lanthanum disilicide/c-BN(001) Schottky junction; ML-r²SCAN with HSE06 band edges (remark: this method failed a lab check); ΦBn: 3.27 eV
nickel germanide/zinc telluride (110) Schottky junction; ML-r²SCAN with HSE06 band edges (remark: this method failed a lab check); ΦBn: 1.15 eV
TiCu2Al/O-terminated diamond(001) Schottky junction; ML-r²SCAN with HSE06 band edges (remark: this method failed a lab check); ΦBn: 3.09 eV
Y5Si3 on SiGe(001); ML-r²SCAN with HSE06 band edges (remark: this method failed a lab check); ΦBn: 0.33 eV
La5Si3/InAlAs2(110) Schottky junction; ML-r²SCAN with HSE06 band edges (remark: this method failed a lab check); ΦBn: 0.37 eV
titanium aluminum carbide 312/CdZnTe2(001) Schottky junction; ML-r²SCAN with HSE06 band edges (remark: this method failed a lab check); ΦBn: 0.56 eV
ZrNi2Si2/H-terminated diamond(111) Schottky junction; ML-r²SCAN with HSE06 band edges (remark: this method failed a lab check); ΦBn: 4.70 eV
Er5Si3/silicon(001) Schottky junction, with H segregated at the interface; ML-r²SCAN with HSE06 band edges (remark: this method failed a lab check; 4f levels left out); ΦBn: 0.18 eV
ScAu/β-Ga2O3(001) Schottky junction; ML-r²SCAN with HSE06 band edges (remark: this method failed a lab check); ΦBn: -0.12 eV
ScCu/diamond(001) Schottky junction; ML-r²SCAN with HSE06 band edges (remark: this method failed a lab check); ΦBn: 4.12 eV
ZrGa2/aluminum nitride (000-1) Schottky junction; ML-r²SCAN with HSE06 band edges (remark: this method failed a lab check); ΦBn: 2.39 eV
ScZn12/gallium arsenide (001) Schottky junction; ML-r²SCAN with HSE06 band edges (remark: this method failed a lab check); ΦBn: 0.43 eV
TiIr/silicon(110) Schottky junction; ML-r²SCAN with HSE06 band edges (remark: this method failed a lab check); ΦBn: 0.46 eV
Hf3Si2/β-Ga2O3(100) Schottky junction; ML-r²SCAN with HSE06 band edges (remark: this method failed a lab check); ΦBn: 0.11 eV
ScCo2 on ZnTe(001); ML-r²SCAN with HSE06 band edges (remark: this method failed a lab check); ΦBn: 1.02 eV
TiRe/germanium(111) Schottky junction; ML-r²SCAN with HSE06 band edges (remark: this method failed a lab check); ΦBn: 0.48 eV
La2Ni3/silicon(111) Schottky junction, with Ga segregated at the interface; ML-r²SCAN with HSE06 band edges (remark: this method failed a lab check); ΦBn: 0.50 eV
palladium diantimonide/gallium nitride (0001) Schottky junction; ML-r²SCAN with HSE06 band edges (remark: this method failed a lab check); ΦBn: 0.79 eV
ZrC on Si(110), with segregated Ag; ML-r²SCAN with HSE06 band edges (remark: this method failed a lab check); ΦBn: 0.48 eV
ScPt3/aluminum antimonide (110) Schottky junction; ML-r²SCAN with HSE06 band edges (remark: this method failed a lab check); ΦBn: 0.99 eV
dimolybdenum boride/4H-SiC(0001) Schottky junction; ML-r²SCAN with HSE06 band edges (remark: this method failed a lab check); ΦBn: 1.15 eV
ZrNi3/6H-SiC(000-1) Schottky junction; ML-r²SCAN with HSE06 band edges (remark: this method failed a lab check); ΦBn: 1.13 eV
CaSn3/silicon(111) Schottky junction; ML-r²SCAN with HSE06 band edges (remark: this method failed a lab check); ΦBn: 0.48 eV
ScNi/indium arsenide (001) Schottky junction; ML-r²SCAN with HSE06 band edges (remark: this method failed a lab check); ΦBn: -0.62 eV
TaCo2Ga on GaAs(001); ML-r²SCAN with HSE06 band edges (remark: this method failed a lab check); ΦBn: 0.55 eV
VIr/aluminum arsenide (001) Schottky junction; ML-r²SCAN with HSE06 band edges (remark: this method failed a lab check); ΦBn: 0.87 eV
IrGe/β-Ga2O3(100) Schottky junction; ML-r²SCAN with HSE06 band edges (remark: this method failed a lab check); ΦBn: 0.59 eV
Y2Au/Cd2SeTe(110) Schottky junction; ML-r²SCAN with HSE06 band edges (remark: this method failed a lab check); ΦBn: -0.38 eV
strontium monogermanide/cadmium selenide (0001) Schottky junction; ML-r²SCAN with HSE06 band edges (remark: this method failed a lab check); ΦBn: -0.64 eV
TiCo3/AlGaAs2(001) Schottky junction; ML-r²SCAN with HSE06 band edges (remark: this method failed a lab check); ΦBn: 0.86 eV
Sr5Ge3/zinc oxide (0001) Schottky junction; ML-r²SCAN with HSE06 band edges (remark: this method failed a lab check); ΦBn: -0.59 eV
Fe3Ge on Cd2SeTe(110); ML-r²SCAN with HSE06 band edges (remark: this method failed a lab check); ΦBn: -0.11 eV